Surrogate-model predictions

| Crystal | Symmetry | System | Theory | Result |
|---|---|---|---|---|
| polar orthorhombic HfO2 | Pca21 | Sc on Hf's site next to Ta on Hf's site | surrogate HSE06 | binding energy for Sc_Hf(-1) + Ta_Hf(-4) → Sc_Hf–Ta_Hf(-5) -0.42 eV |
| 4H-SiC | P63mc | Be substituting for C as a nearest neighbour of B on the Si sublattice | ML-predicted HSE06 | fixed-charge binding energy (q = -1) 1.29 eV |
| wurtzite GaN | - | extra, interstitial Cu atom beside substitutional Al on the Ga sublattice | surrogate HSE06 | reaction energy gain for Al_Ga(0) + Cu_i(+2) → Al_Ga–Cu_i(+2) 0.02 eV |
| monoclinic Ga2O3 | - | C on Ga's site next to a vacancy of O | estimated HSE06 | binding energy (positive if they attract) (C_Ga(+1) + v_O(+2) → C_Ga–v_O(+3)) 0.85 eV |